Estimates, from a fitted model

For each compound: ML-estimated band gap [eV]; ML-estimated bulk modulus [gigapascals]; ML-estimated Young's modulus [gigapascals]
In$_{0.56}$Ga$_{0.2}$As$_{0.8}$P$_{0.44}$, 0.91 56 73
K0.4Rb3.6Fe4Cl10O, 2.96 25 29
HfCrS$_{3}$, 0.75 65 90
CsRbV$_{1.96}$Al$_{0.04}$Se$_{8}$, 1.31 16 21
K$_{2}$SnBP$_{3}$S$_{10}$, 2.83 19 26
AgGaSeO, 1.90 58 55
K$_{2}$MoBr$_{6}$, 1.56 15 17
SrZr$_{2}$EuS$_{6}$, 1.19 67 90